Calculated results with some random noise added

Task: estimate the approximate r2SCAN result for Al interstitial migration in rutile GeO2 [P42/mnm, no. 136] (triply positive).
Answer: migration barrier (along [0 0 1]) 0.6 eV

Q: What does approximate r2SCAN give for Br migration by the interstitial mechanism in SiC [F-43m] (3C, charge +1) (remark: r2SCAN's barrier changed by -0.31 eV from the smaller supercell to the larger, so it may not be converged in the cell's size; In r2SCAN a form with the displaced host atom further from the guest, or the host further rearranged, lies up to 0.4 eV below the lowest compact form)?
A: The migration barrier (in all three dimensions) is 1.13 eV.

Q: What does approximate r2SCAN give for Cu interstitial migration in zircon-type HfSiO4 [I41/amd, no. 141] (singly positive)?
A: The migration barrier (along [0 0 1]) is 0.06 eV.

Task: estimate the approximate HSE06 result for the Zr–vacancy pair moving on the Y sublattice in bixbyite Y2O3 [Ia-3, no. 206] (doubly negative).
Answer: migration barrier (in all three dimensions) 3.17 eV